Surrogate-model predictions

At the ML-estimated r2SCAN+rVV10 level, a NbB(111)/CuInS2(101) stack (remark: this method failed a lab check: work of separation) shows an ideal work of separation (W_sep) of 1.92 J/m^2.
At the ML-estimated r2SCAN+rVV10 level, Cmcm NiB(111) on P63mc ZnS(10-10) (remark: this method failed a lab check: work of separation) shows an ideal work of separation (W_sep) of 1.09 J/m^2.
At the ML-estimated r2SCAN+rVV10 level, a Mo2N(001)/Sc3InN(100) stack shows an ideal work of separation (W_sep) of 4.71 J/m^2.
According to ML-estimated r2SCAN+rVV10, a NaBiO3(0001)/Sr3P2O8(0001) stack has an ideal work of separation (W_sep) of 1.36 J/m^2.
At the ML-estimated r2SCAN+rVV10 level, Fm-3m Pd(111) on Fm-3m BaO(100) (remark: this method failed a lab check: work of separation) shows an ideal work of separation (W_sep) of 1.08 J/m^2.
According to ML-estimated r2SCAN+rVV10, a Ta2N(0001)/Lu(0001) stack has an ideal work of separation (W_sep) of 3.94 J/m^2.
At the ML-estimated r2SCAN+rVV10 level, R-3m NaLuS2(0001) on P63mc CdBr2(0001) shows an ideal work of separation (W_sep) of 0.28 J/m^2.
At the ML-estimated r2SCAN+rVV10 level, a Hf2Te(001)/LuRh2(110) stack shows an ideal work of separation (W_sep) of 2.38 J/m^2.
At the ML-estimated r2SCAN+rVV10 level, a NiMnSb(110)/ZrRu(110) stack shows an ideal work of separation (W_sep) of 3.39 J/m^2.
According to ML-estimated r2SCAN+rVV10, a SiC(110) (F-43m)/KSmS2(10-14) stack has an ideal work of separation (W_sep) of 1.15 J/m^2.
At the ML-estimated r2SCAN+rVV10 level, a NbIr(101)/GeSe(100) stack (remark: this method failed a lab check: work of separation) shows an ideal work of separation (W_sep) of 2.02 J/m^2.
According to ML-estimated r2SCAN+rVV10, an orthorhombic BaTiO3(010)/Sr2In2O5(100) stack has an ideal work of separation (W_sep) of 2.02 J/m^2.
At the ML-estimated r2SCAN+rVV10 level, a CuPN2(100)/WSe2(0001) stack shows an ideal work of separation (W_sep) of 0.55 J/m^2.
At the ML-estimated r2SCAN+rVV10 level, an YIr2(110)/RbLaSe2(10-14) stack (remark: this method failed a lab check: work of separation) shows an ideal work of separation (W_sep) of 1.55 J/m^2.
According to ML-estimated r2SCAN+rVV10, a HfB2(10-11)/PrHg(110) stack has an ideal work of separation (W_sep) of 2.25 J/m^2.
At the ML-estimated r2SCAN+rVV10 level, a VB2(10-12)/Zr2Si(001) stack shows an ideal work of separation (W_sep) of 4.37 J/m^2.
At the ML-estimated r2SCAN+rVV10 level, an In(101)/Os(0001) stack shows an ideal work of separation (W_sep) of 3 J/m^2.
According to ML-estimated r2SCAN+rVV10, F-43m ZnS(110) on I4/mmm Dy2O2Te(101) has an ideal work of separation (W_sep) of 0.62 J/m^2.
According to ML-estimated r2SCAN+rVV10, a CoSi(100)/LiF(100) stack (remark: this method failed a lab check: work of separation) has an ideal work of separation (W_sep) of 0.36 J/m^2.
According to ML-estimated r2SCAN+rVV10, a SrZnF4(001)/BeSe(100) stack has an ideal work of separation (W_sep) of 1.75 J/m^2.
According to ML-estimated r2SCAN+rVV10, Pnnm CrB4(001) on Pmn21 Te2SO7(110) (remark: this method failed a lab check: work of separation) has an ideal work of separation (W_sep) of 1.8 J/m^2.
At the ML-estimated r2SCAN+rVV10 level, an InGaP2(100) [zincblende (110)]/Si3Ge(112) [diamond structure (110)] stack shows an ideal work of separation (W_sep) of 2.65 J/m^2.
At the ML-estimated r2SCAN+rVV10 level, P-3m1 Mg3Sb2(10-11) on Pnma BaCu2S2(001) shows an ideal work of separation (W_sep) of 1.05 J/m^2.
At the ML-estimated r2SCAN+rVV10 level, a NbGe2(10-11)/Li2S(111) stack (remark: this method failed a lab check: work of separation) shows an ideal work of separation (W_sep) of 0.62 J/m^2.